| formula | space group | method | plasmonic quality −ε1/ε2 at 633 nm |
|---|---|---|---|
| monoclinic Al3Co2Si3AgPd | Cm | ML-r²SCAN | 0.0 |
| monoclinic La2NiIr | P2_1/m | ML-r²SCAN | 0.1 |
| hexagonal Ca5In5Bi | P-6m2 | ML-r²SCAN | 0.1 |
| rhombohedral Hf6O | R-3 | ML-r²SCAN | 0.0 |
| rhombohedral Ba2PdPtGa6 | R-3m | ML-r²SCAN | 0.1 |
| trigonal Hf2Sn4GeSi | P-3m1 | ML-r²SCAN | 0.2 |
| monoclinic TiCu2Ge6 | C2/m | ML-r²SCAN | 0.0 |
| orthorhombic Sc6Ni5Zr | Cmmm | ML-r²SCAN | 0.1 |